Surrogate-model predictions

compound; functional; remark; result
hexagonal Be(0001)/cubic Mg2Ge(110) interface; estimated r2SCAN+rVV10; this method failed a lab check: work of separation; separation work 1.6 J m⁻²
cubic BaZrO3(100)/cubic PbS(100) interface; estimated r2SCAN+rVV10; -; separation work 1.28 J m⁻²
monoclinic InTaO4(010)/HfO2(010) (Pbca) interface; estimated r2SCAN+rVV10; -; separation work 2.88 J m⁻²
I4/mcm Ta2Ni(110) on Pm-3m CsAu(110); estimated r2SCAN+rVV10; this method failed a lab check: work of separation; separation work 1.82 J m⁻²
bcc Ta(100)/cubic InAs(110) interface; estimated r2SCAN+rVV10; this method failed a lab check: work of separation; separation work 2.86 J m⁻²
cubic Ir(111)/hexagonal Be(0001) interface; estimated r2SCAN+rVV10; -; separation work 5.24 J m⁻²
Pm-3m Ti3AlN(100) on Pm-3m CsHgF3(100); estimated r2SCAN+rVV10; this method failed a lab check: work of separation; separation work 3.72 J m⁻²
R-3m BaTiF6(11-20) on P42/mmc PtS(110); estimated r2SCAN+rVV10; -; separation work 0.26 J m⁻²
β-Ta2N(0001)/trigonal CaMg2Bi2(0001) interface; estimated r2SCAN+rVV10; this method failed a lab check: work of separation; separation work 2 J m⁻²
β′-TaRu(101)/hexagonal Ti3Se4(10-10) interface; estimated r2SCAN+rVV10; -; separation work 1.81 J m⁻²
Pnma Ni2Si(001) on Pbcn FeAl3Si2(001); estimated r2SCAN+rVV10; -; separation work 3.75 J m⁻²
C15 HfMo2(111)/L12 VIr3(110) interface; estimated r2SCAN+rVV10; -; separation work 5.94 J m⁻²
tetragonal TiAlN2(001) [rock salt (100)]/β-Mo2N(001) interface; estimated r2SCAN+rVV10; -; separation work 4.7 J m⁻²
monoclinic V2O5(001)/trigonal MgCl2(0001) interface; estimated r2SCAN+rVV10; -; separation work 0.17 J m⁻²
tetragonal Ag2BaGeS4(110)/rhombohedral AlF3(0001) interface; estimated r2SCAN+rVV10; -; separation work 0.76 J m⁻²
1T'-MoTe2(001)/rhombohedral TlBiS2(0001) interface; estimated r2SCAN+rVV10; this method failed a lab check: work of separation; separation work 0.25 J m⁻²
hexagonal WC(10-10)/B2 ErMg(111) interface; estimated r2SCAN+rVV10; -; separation work 3.62 J m⁻²
MAX-phase Ti2AlN(0001)/hexagonal Pt2B(0001) interface; estimated r2SCAN+rVV10; -; separation work 6.25 J m⁻²
cubic ScPt3(110)/orthorhombic SiSe2(110) interface; estimated r2SCAN+rVV10; this method failed a lab check: work of separation; separation work 1.35 J m⁻²
rock-salt NdS(100)/tetragonal TaMoN(001) interface; estimated r2SCAN+rVV10; -; separation work 1.25 J m⁻²
Fm-3m HgPo(110) on I4/mcm CuAl2(110); estimated r2SCAN+rVV10; -; separation work 1.36 J m⁻²
β-W(110)/monoclinic TaS3(10-1) interface; estimated r2SCAN+rVV10; -; separation work 2.83 J m⁻²
hexagonal Mo2GaC(0001)/hexagonal LaZn5(10-10) interface; estimated r2SCAN+rVV10; -; separation work 3.69 J m⁻²
cubic YZn(110)/P-AuBr(001) interface; estimated r2SCAN+rVV10; this method failed a lab check: work of separation; separation work 2.16 J m⁻²
P-3m1 HfTe2(0001) on C2/m Ni3Sn4(100); estimated r2SCAN+rVV10; -; separation work 1.09 J m⁻²
tetragonal TiAl(101)/rhombohedral Zr3O(10-11) interface; estimated r2SCAN+rVV10; -; separation work 2.93 J m⁻²
fcc Cu(100)/L12 ScRh3(110) interface; estimated r2SCAN+rVV10; -; separation work 3.44 J m⁻²
oP10-CrB4(001)/hexagonal Nb2AlC(0001) interface; estimated r2SCAN+rVV10; -; separation work 5.28 J m⁻²
cubic ScNiSb(110)/α-SrTa2O6(001) interface; estimated r2SCAN+rVV10; -; separation work 1.32 J m⁻²
Al-terminated Ta2AlC(0001)/Ba(110) interface; estimated r2SCAN+rVV10; this method has passed no lab check, and failed one on pairs that react; ideal work of separation (W_sep) 1.75 J m⁻²
fcc Cu(110)/cubic ZnS(111)B interface; estimated r2SCAN+rVV10; this method failed a lab check: work of separation; separation work 1.62 J m⁻²
P4/mmm CoPt(101) on Fm-3m Na2S(111); estimated r2SCAN+rVV10; this method failed a lab check: work of separation; separation work 0.58 J m⁻²